formula; space group; method; remark; result
AlZnCoRh; F-43m; ML-r²SCAN; -; ΔEf -0.5 eV/atom
Y2InAl2; P4/mbm; ML-r2SCAN+rVV10; -; Drude plasma energy ħΩ_p 3.4 eV
AgCa3Sr; Cm; ML-r²SCAN; -; electrical resistivity at 300 K 30 micro-ohm cm
melt-quenched amorphous 48.9GeO2·40TiO2·11.1La2O3; -; ML-r2SCAN+rVV10; a learned potential made the glass; ρ 4.6 g/cm3